Provenance: each value below was estimated by a machine-learned model emulating the named method, and none was calculated or measured. Some random noise has been added.

If you need the interfacial segregation energy (energy at the preferred interface site, taking the semiconductor interior as zero) for substitutional Se on the Si site at the SiGe (100) face beneath a layer of Mo (remark: an idealized interface), ML-predicted r²SCAN gives -1.88 eV.
ML-predicted r²SCAN puts the energy of segregation (dopant at the optimal interface site minus dopant in the semiconductor) for B on the Ge sublattice where WNi4 (relaxed from COD 1523560) meets Ge (111) (remark: an idealized interface) at -0.8 eV.
Q: What is the ML-predicted r²SCAN energy of segregation (dopant at the optimal interface site minus dopant in the semiconductor) for substitutional P on the Ge site sitting between the WGe2 (MoSi2 type) film and the Ge (111) surface (remark: an idealized interface)? A: about -1.5 eV.
Going by ML-predicted r²SCAN, the segregation energy (best interface site versus semiconductor bulk, negative values favour pile-up) for the Ti_i defect at the boundary between Ge (110) and a film of Co (hcp) (remark: an idealized interface) should be -3.6 eV.
At the ML-predicted r²SCAN level, the segregation energy per dopant atom for a single W interstitial at the Si (100) face beneath a layer of a-Si0.9Ge0.1O2 (remark: an idealized interface; a learned potential made the glass) is 0.08 eV.
Next is interstitial Ta at the interface of Ge (100) with an overlayer of alpha-FeSi2 (remark: an idealized interface), where ML-predicted r²SCAN puts the interface segregation energy (lowest-energy interface site minus semiconductor bulk site) at about -4.2 eV.
The ML-predicted r²SCAN value of the segregation energy (energy change on moving the dopant from inside the semiconductor to its most stable interface site) for Pd at an interstitial site placed at the Yb-on-Si (111) interface (remark: an idealized interface) is -2.3 eV.
As for the Mg/Si (100) interface with the B-on-Si substitution (remark: an idealized interface), the dopant segregation energy (positive if the dopant prefers the semiconductor interior to every interface site) with ML-predicted r²SCAN comes out at -0.5 eV.
Applied to one F atom in an interstitial position in the interfacial region of Mn5Ge3 (Mn5Si3 type)/SiGe (110) (remark: an idealized interface), ML-predicted r²SCAN gives the segregation energy per dopant atom as -1.3 eV.
The solute segregation energy (energy with the dopant at its preferred interface site less that with it in the semiconductor) for the Ti_i defect at the plane of contact between TiSi and SiGe (110) (remark: an idealized interface), according to ML-predicted r²SCAN, is -2.31 eV.
Applied to a-TaYO4 on Si (100) with one Ga atom in place of a host Si atom at the interface (remark: an idealized interface; a learned potential made the glass), ML-predicted r²SCAN gives the dopant segregation energy (positive if the dopant prefers the semiconductor interior to every interface site) as about 0.5 eV.
For the segregation energy per dopant atom of Be at a site normally held by Si at the plane of contact between YGe and Si (111) (remark: an idealized interface), ML-predicted r²SCAN yields -1.6 eV.
ML-predicted r²SCAN puts the segregation energy per atom (most stable interface position minus a position inside the semiconductor) for C on a host lattice site at an interface site in the a-Al0.7Ca0.3O1.35/SiGe3 (001) stack (remark: an idealized interface; a learned potential made the glass) at about -1.4 eV.
As for one Sn atom in place of a host Ge atom at the interface between a-TiZrO4 and Ge (100) (remark: an idealized interface; a learned potential made the glass), the segregation energy per atom (most stable interface position minus a position inside the semiconductor) with ML-predicted r²SCAN comes out at -0.4 eV.
Using ML-predicted r²SCAN, we find that the solute segregation energy (energy with the dopant at its preferred interface site less that with it in the semiconductor) for an extra Na atom between lattice sites at the Mo/SiGe (110) interface (remark: an idealized interface) is -1.8 eV.
According to ML-predicted r²SCAN, the interfacial dopant segregation energy for a single C atom replacing Ge located at the Ge (100)/Ir2Si boundary (remark: an idealized interface) equals about -0.1 eV.
